ML estimates for real and hypothetical materials (not simulated directly).

Crystal	Space group	Functional	Predicted energy gap [eV]
AlPt2RhY3Si2	P-6, no. 174	ML-r²SCAN	0.00